Rough figures, taken from calculations and perturbed at random

| formula | symmetry | case | theory | remark | charge-state transition level (+3/+1) referenced to the VBM [eV] |
|---|---|---|---|---|---|
| monoclinic hafnia | No. 14 | complex formed by a S-on-O substitution and an interstitial Li atom | approximate HSE06 | a level of S_O–Li_i may be missing | 1.8 |